Approximate values from a learned model for possibly hypothetical materials (not calculations)

compound & space group & case & theory & remark & result \\
\hline
Ba$_{2}$GaSbO$_{6}$ & P2$_{1}$/c & 300 K & ML-r²SCAN & - & phonon thermal conductivity of the isotopically pure crystal 3.5 W/(m K) \\
non-crystalline silicon titanium oxynitride (Ti/(Si+Ti) = 0.44, N/(N+O) = 0.15) & - & - & ML-r2SCAN with HSE06's shift & a learned potential made the glass; this method failed a lab check & estimated Tauc gap 3.89 eV \\